# Properties predicted by machine learning for known or invented materials (not calculations)

ML-r²SCAN with HSE06 band edges run on Lu₅Si₃/GaAs(001) (remark: this method failed a lab check) finished: φBn = 0.29 eV
ML-r²SCAN+rVV10 run on amorphous Zn68Sn22In10 oxide (remark: a learned potential made the glass) finished: material density = 6.08 g/cm^3
ML-DFT (r2SCAN) run on Ba₅Au₂In (I4/mcm) finished: enthalpy of formation = -0.58 eV/atom
ML-r²SCAN+D3 run on Te₄₁Ga₂₇Sb₁₃As₁₃Se₆ glass (remark: a learned potential made the glass) finished: energy of formation per atom = -0.19 eV/atom
ML-DFT (r2SCAN) run on Cs₂HgSn (P1̄) (remark: without LO-TO splitting) finished: maximum zone-center phonon frequency (no LO-TO splitting) = 164 cm-1
ML-DFT (r2SCAN) run on largely disordered Zr₃Pt/Al₂O₃ (remark: a learned potential made the glass; this method failed a lab check) finished: effective gate work function φm,eff = 3.66 eV
ML-r²SCAN+rVV10 run on amorphous Pb57La43 oxide (remark: a learned potential made the glass) finished: ΔE_form = -2.28 eV/atom
ML-r²SCAN+rVV10 run on Pm-3m FeNi3(111) on P-6m2 TaN(11-20) (remark: this method failed a lab check) finished: ideal work of separation = 4.10 J/m²